amorphous Si59Al24Te17 oxide by ML-r2SCAN+rVV10 (remark: a learned potential made the glass) => E 63 GPa
film of Pt6Si5(001) on BaSrTi2O6(110) [perovskite (100)] by ML-r2SCAN+rVV10 with HSE06 band edges (remark: this method failed a lab check) => n-type barrier height 0.19 eV
InGaBi2 [I-42d], (102) surface by ML-r2SCAN+D4 => work function Φ 4.16 eV
Sc4Cu3Ag [Pmmm] by ML-r2SCAN => free-carrier plasma frequency 5.05 eV
Cs4Ag3Sn3SBr11 [I41/amd, #141] by ML-r2SCAN+rVV10 => effective mass (holes) 0.241 m₀
MnCu4In [F-43m], (111) surface by ML-r2SCAN => DFT-r2SCAN adsorption energy of atomic chlorine -1.70 eV
As0.49Te0.45Ge0.06 glass by ML-r2SCAN+rVV10 (remark: a learned potential made the glass) => mass per unit volume 5.25 g/cm³
amorphous Ge10Se38Te52 by ML-r2SCAN+rVV10 (remark: a learned potential made the glass) => E 17.0 GPa
In2CuAgHg2Te6 [P-1, #2] by ML-r2SCAN and r2SCAN+rVV10 => electronic dielectric constant 12.1
magnesium tungstate [Cmcm, #63] by ML-HSE06 => electronic dielectric constant 3.01
Bi8V7WO32 [P1], (001) surface by ML-PBEsol => surface energy γ 0.40 J m-2
(001)-oriented ZrPtZn4 surface [Pmma, #51] by ML-RPBE => ΔE_ads(CO) at the RPBE level -1.55 eV
CaLa2O4 [Pnma, #62] by ML-r2SCAN (remark: without LO-TO splitting) => highest optical phonon frequency at Γ 575 cm⁻¹
amorphous SiO2/HfO2 stack with a layer of thallium oxide at a cation areal density of 10.9×10¹⁴ cm⁻² by ML-r2SCAN (remark: a learned potential made the glass; this method failed a lab check; the HfO2 is largely crystalline) => threshold-voltage change (ΔV_TH) -1.157 V
Ca4PdAu [P4/mmm, #123] by ML-r2SCAN => E_f -0.54 eV/atom
TbTl3I4 [R3m] by ML-HSE06 (remark: 4f levels left out) => predicted bandgap energy 1.99 eV